BiCdAs(130) surface [C2]
functional: ML-r2SCAN+rVV10
surface energy: 0.52 J/m2

NaRbKP(110) surface [Fm-3m]
functional: ML-DFT (r2SCAN)
surface energy: 0.32 J/m2

BiAlMn₂Na₂F₁₃(001) surface [P4/nmm]
functional: ML-DFT (r2SCAN)
surface energy: 0.42 J/m2

Ca3InTe4 [P4/nmm], (103) surface
functional: ML-DFT (r2SCAN)
surface energy: 0.36 J/m2

Al₁₂Ga₃Zn(100) surface [P4/mmm]
functional: ML-DFT (r2SCAN)
surface energy: 0.90 J/m2

CaCu4Al [Cmmm], (001) surface
functional: ML-DFT (r2SCAN)
surface energy: 1.36 J/m2

P₃NiN(100) surface [Pm-3m]
functional: ML-DFT-PBEsol
surface energy: 0.41 J/m2

Sr2Si7O16 [R-3], (0001) surface
functional: ML-DFT (r2SCAN)
surface energy: 1.15 J/m2

SnInAsS(0001) surface [R3m]
functional: ML-DFT (r2SCAN)
surface energy: 0.06 J/m2

MgRb₂GeS₄(110) surface [C2]
functional: ML-DFT (r2SCAN)
surface energy: 0.22 J/m2

CrGa₇Ag₈O₁₆(01-12) surface [R-3m]
functional: ML-DFT (r2SCAN)
surface energy: 0.84 J/m2

PtVNbTiTa₄(0001) surface [P3]
functional: ML-DFT (r2SCAN)
surface energy: 2.55 J/m2